Approximate values from a learned model (not calculations).

Bi2Se2Te in R-3m by ML-r2SCAN+rVV10 → slope of E$_{g}$ versus pressure -136 meV/GPa
La6MnReO14 in I-4 by ML-DFT (r2SCAN) → slope of E$_{g}$ versus pressure -3 meV/GPa
potassium cesium rhodium fluoride (K$_{2}$CsRhF$_{6}$) in Imma by ML-DFT (r2SCAN) → slope of E$_{g}$ versus pressure 32 meV/GPa
Rb4TeAs6F27 in Pna21 by ML-DFT (r2SCAN) → slope of E$_{g}$ versus pressure -30 meV/GPa
BPN$_{3}$H$_{9}$ in P2$_{1}$/c by ML-r2SCAN+rVV10 → slope of E$_{g}$ versus pressure 138 meV/GPa
RbAg3S2 in C2/m by ML-DFT (r2SCAN) → slope of E$_{g}$ versus pressure 13 meV/GPa
Cd$_{3}$In$_{2}$Si$_{3}$O$_{12}$ in Ia$\bar{3}$d by ML-DFT (r2SCAN) → slope of E$_{g}$ versus pressure 46 meV/GPa
molybdenum bismuth oxide (MoBi$_{2}$O$_{6}$) in P$\bar{1}$ by ML-DFT (r2SCAN) → slope of E$_{g}$ versus pressure -87 meV/GPa
Sr$_{4}$Al$_{6}$O$_{12}$Te in Cmmm by ML-DFT (r2SCAN) → slope of E$_{g}$ versus pressure 56 meV/GPa
magnesium nickel oxide (MgNi$_{2}$O$_{3}$) in P$\bar{3}$m1 by ML-r2SCAN+U → slope of E$_{g}$ versus pressure 8 meV/GPa
Rb$_{8}$La$_{4}$Br$_{15}$Cl$_{5}$ in P$\bar{1}$ by ML-r2SCAN+rVV10 → slope of E$_{g}$ versus pressure 13 meV/GPa
BiAsSe3 in Pnma by ML-r2SCAN+rVV10 → slope of E$_{g}$ versus pressure -18 meV/GPa
BaCd$_{2}$O$_{2}$S in Cmc2$_{1}$ by ML-r2SCAN+rVV10 → slope of E$_{g}$ versus pressure 23 meV/GPa
SrCu(GeS$_{3}$)$_{2}$ in P$\bar{1}$ by ML-DFT (r2SCAN) → slope of E$_{g}$ versus pressure -23 meV/GPa
Rb$_{2}$AgO(NO$_{3}$) in Pca2$_{1}$ by ML-DFT (r2SCAN) → slope of E$_{g}$ versus pressure -63 meV/GPa
C$_{13}$H$_{21}$CrO$_{4}$ in P1 by ML-r2SCAN+rVV10 → slope of E$_{g}$ versus pressure -2 meV/GPa